Estimates, from a fitted model

For each compound: ML-estimated band gap energy [eV]; ML-estimated thermal conductivity [W/(cm K)]; ML-estimated Debye temperature θ_D [K]; ML-estimated zero-frequency dielectric constant; ML-estimated bulk modulus [GPa]
Cs2Zn3Se4: 3.19, 0.0085, 183, 10, 26.3
Cs0.56H6.44NF4: 8.30, 0.0094, 254, 4.9, 14.2
Ga4Ti(SeO)4: 1.28, 0.0196, 284, 19, 49.7
ZnSnTe2: 0.70, 0.0143, 183, 23, 30.2
Sn0.21SePb0.79: 0.05, 0.0128, 177, 280, 52
Mg0.9Zn0.1SiAs2: 1.94, 0.081, 321, 11, 67
Sr0.4Ca0.6ZnSO: 3.73, 0.0247, 352, 11, 73
Zr0.81V0.19S3: 1.45, 0.0278, 276, 10, 37.2
HgIn1.71Ga0.29Se4: 1.48, 0.0105, 176, 13, 35.1
Ca2MgGe2O7: 5.49, 0.0235, 375, 13, 90
Cs2SnBr2.28Cl3.72: 3.83, 0.0062, 123, 6.5, 10.5
Tl4CdBr6: 3.14, 0.00297, 113, 22, 18.1
Ba3Sn0.49Bi2.51Se8: 0.77, 0.00444, 182, 53, 39.2
Tl6MnTe1.92S0.08O10: 2.18, 0.0095, 190, 20, 49.1
Y2.94Nd0.06Fe5O12: 2.03, 0.059, 558, 18, 162
CsVN2: 1.51, 0.059, 310, 16, 73